Surrogate-model predictions

monoclinic HfO2 (P21/c), interstitial Li next to interstitial vanadium (V, which isn't a vacancy); surrogate HSE06; binding energy E_b (positive = bound) for n-type limit, E_F = E_c 0.37 eV
rhombohedral LaAlO3 (R-3c), interstitial Cu next to the Mo_Al substitutional defect; estimated HSE06; fixed-charge binding energy for Mo_Al(0) + Cu_i(-1) → Mo_Al–Cu_i(-1) 0.89 eV